Estimates, from a fitted model

ML-estimated band gap [electron volts]
Cs2Sn0.96In0.04I5.97 is 1.25
Cs0.9Rb0.1ZrCuSe3 [Cmcm] is 0.90
Na2CdSiSe4 is 2.72
Cl1 La1 O4 Sb1 Y1 is 2.99
Al1 Li1 S2 is 4.84
HfSe1.2S1.8 is 1.57
Au2 Pb1 S2 is 1.65
Tm4Si2Se3O7 is 3.00
K2Ge11Ag3Rh3Se29 is 1.46
Al0.9Mn0.1N is 5.06
Yb0.8La0.2B66 is 0.90
Ca3H8C11Cl4O5 is 4.30
AlSb0.9O0.1 is 1.06
SrNaBi4.6La0.4O9 is 2.83
Eu3 S2 Se1 is 1.79
Rb2Cr4Cu0.94Ni0.06H4O16 is 1.78